Estimated by a model fitted to DFT

compound; theory; remark; result
Al-terminated 211 MAX-structured Ti2AlN(0001)/Zr(0001) interface; surrogate r2SCAN+rVV10; this method has passed no lab check, and failed one on pairs that react; work of separation (WoS) 3.41 J/m2
cubic TiRu(110) on tetragonal ZrO2(100); surrogate r2SCAN+rVV10; this method failed a lab check: work of separation; work of interfacial separation 2.15 J/m2
Ibam V6Si5(010) on P63/mmc La(0001); surrogate r2SCAN+rVV10; -; work of interfacial separation 2.87 J/m2
cubic Co2MnSi(110) on cubic LaRu2(110); surrogate r2SCAN+rVV10; -; work of interfacial separation 3.78 J/m2
I4/mcm W2B(101) on Pm-3m AuZn(111); surrogate r2SCAN+rVV10; -; work of interfacial separation 3.4 J/m2
Pm-3m ZrRu(110) on P4/mmm BaNb4O6(001); surrogate r2SCAN+rVV10; -; work of interfacial separation 1.99 J/m2
Fd-3m ScNi2(100) on Pm-3m CsPbF3(100); surrogate r2SCAN+rVV10; this method failed a lab check: work of separation; work of interfacial separation 2.54 J/m2
orthorhombic perovskite-structured NaTaO3(010)/W(110) interface; surrogate r2SCAN+rVV10; this method failed a lab check: a work of adhesion's change between two substrates; work of separation (WoS) 0.9 J/m2
Cmcm ScSi(111) on Fm-3m MgS(100); surrogate r2SCAN+rVV10; this method failed a lab check: work of separation; work of interfacial separation 0.54 J/m2
P-3m1 MgBr2(0001) on I41/amd LuPO4(100); surrogate r2SCAN+rVV10; -; work of interfacial separation 0.23 J/m2
I4/m Nb5Te4(110) on Fm-3m PbS(100); surrogate r2SCAN+rVV10; this method failed a lab check: work of separation; work of interfacial separation 0.39 J/m2
cubic ScAl3(111) on cubic YPt3(100); surrogate r2SCAN+rVV10; -; work of interfacial separation 4.53 J/m2
P63/mmc Ru(10-10) on Pnma TlAgTe(100); surrogate r2SCAN+rVV10; this method failed a lab check: work of separation; work of interfacial separation 1.89 J/m2
B-terminated aluminium diboride-structured AlB2(0001)/TiN(001) interface; surrogate r2SCAN+rVV10; this method has passed no lab check, and failed one on pairs that react; work of separation (WoS) 2.28 J/m2
cubic HoTe(100) on hexagonal YGa2(10-11); surrogate r2SCAN+rVV10; -; work of interfacial separation 1.24 J/m2
cubic SrTe(100) on orthorhombic Ag2BaSnSe4(001); surrogate r2SCAN+rVV10; -; work of interfacial separation 0.35 J/m2
cubic HfC(100) on orthorhombic Ca2SnO4(101); surrogate r2SCAN+rVV10; this method failed a lab check: work of separation; work of interfacial separation 1.31 J/m2
cubic ZrN(100) on cubic PdCu3(110); surrogate r2SCAN+rVV10; -; work of interfacial separation 2.44 J/m2
fcc Cu(111) on hexagonal PdTe(10-11); surrogate r2SCAN+rVV10; -; work of interfacial separation 1.95 J/m2
cubic PbS(100) on orthorhombic LiC(112); surrogate r2SCAN+rVV10; -; work of interfacial separation 0.59 J/m2
tetragonal BaS3(101) on fergusonite PrNbO4(22-1); surrogate r2SCAN+rVV10; -; work of interfacial separation 0.91 J/m2
Cmcm LaRh(111) on P-3m1 La2O3(01-11); surrogate r2SCAN+rVV10; this method failed a lab check: work of separation; work of interfacial separation 0.97 J/m2
hexagonal YCu5(10-10) on tetragonal InBi(001); surrogate r2SCAN+rVV10; -; work of interfacial separation 1.29 J/m2
cubic TiIr3(111) on cubic CuCl(110); surrogate r2SCAN+rVV10; this method failed a lab check: work of separation; work of interfacial separation 1.68 J/m2